Compound & Symmetry & System & Functional & Remark & Result \\
\hline
Ir with Y in solid solution (550 K) & - & - & ML-DFT-r2SCAN & - & free energy of solute segregation to grain boundaries -1.48 eV \\
FrRb2Au3 & P4/mmm & (110) surface, from the bulk band edges & ML-DFT-r2SCAN & - & E_vac − E_VBM 3.03 eV \\
TiIrZnAl & F-43m & - & ML-r2SCAN, quasi-harmonic to first order & - & r2SCAN-calculated average linear thermal expansivity at T = 300 K 9.6 10⁻⁶/K \\
Fm-3m CaF2(110) on Pnma CaZrO3(001) & - & - & ML-r2SCAN+rVV10 with HSE06 band edges & - & VBM of CaF2 relative to CaZrO3 -3.04 eV \\
cubic Rb2NaSbCl6 & Fm-3m, cubic & - & ML-r2SCAN+rVV10 & - & electron effective mass 0.69 m0 \\
orthorhombic MgInGaAs4 & Pmn2_1, orthorhombic & - & ML-r2SCAN+rVV10 & - & electron effective mass 0.178 m0 \\
trigonal YCuTe2 & P3m1, trigonal & Te-site As (As_Te) & ML-r2SCAN+rVV10 with HSE06 band edges & further charges may be stable & ε(1-/0) − E_v 0.00 eV \\
orthorhombic TiFeMo4 & Cmmm, orthorhombic & - & ML-DFT-r2SCAN & - & bulk elastic modulus 217 GPa \\
amorphous Ga57Sb6Te37 & - & - & ML-r2SCAN+D3 & a learned potential made the glass & predicted band gap E_g excluding band-tail states 1.36 eV \\
Ba2SrCu2HgO6 & P21 & - & ML-r2SCAN and HSE06 & - & ε_s 12.1 \\
AgPt/a-SiO2 interface & - & - & ML-DFT-r2SCAN & a learned potential made the glass & unrelaxed work of separation 0.28 J m⁻² \\
LiZn(SO4)F & C2 & - & ML-r2SCAN and HSE06 & - & high-frequency dielectric constant 2.36 \\
amorphous Si13Ge17As3S67 & - & - & ML-r2SCAN+D3 & a learned potential made the glass & formation energy E_f -0.39 eV atom⁻¹ \\
orthorhombic Sr2Hf6Mg3Ag3C4 (110) & Cmmm, orthorhombic & - & ML-DFT-r2SCAN & - & work function 3.09 eV \\
orthorhombic Er10Mg3Sc9Pt12 & Immm, orthorhombic & - & ML-DFT-r2SCAN & - & ω_p 1.91 eV \\
Zn2P2O7 & C2/c & (010) surface, from the bulk band edges & ML-DFT-HSE06 & - & E_vac − E_VBM 8.45 eV \\
Im-3m Li(111) on Fm-3m Pd(111) & - & - & ML-r2SCAN+rVV10 & this method failed a lab check & work of separation 3.09 J m⁻² \\
orthorhombic BaPd5Ta3 (001) & Cmcm, orthorhombic & - & an ML model of the study of adsorption in HSE06+D4 (starting from r2SCAN's structures) & - & CO adsorption energy (HSE06+D4) -1.76 eV \\
EuBi2S4 & Pnma & - & ML-DFT-r2SCAN & - & ΔE_f -1.01 eV atom⁻¹ \\
VPt3/AlAs (001) Schottky junction & - & - & ML-r2SCAN with HSE06 band edges & this method failed a lab check & φ_Bn 0.97 eV \\
P-3m1 SrMg2As2(0001) on P42/mnm SnO2(100) & - & - & ML-r2SCAN+rVV10 & this method failed a lab check & work of separation 1.09 J m⁻² \\
monoclinic GeTaO4 & C2/m, monoclinic & O-site Mg (Mg_O) & ML-r2SCAN with HSE06 band edges & further charges may be stable & ε(1-/0) − E_v 2.47 eV \\
HfTiCo2Bi2 & Pm & - & ML-DFT-r2SCAN & - & electron effective mass 2.09 m0 \\
Sn (110) deposited on Ba3P2O8 (01-15), lattice match 2 & - & - & ML-r2SCAN+rVV10 with HSE06 band edges & this method failed a lab check & φ_Bn 3.30 eV \\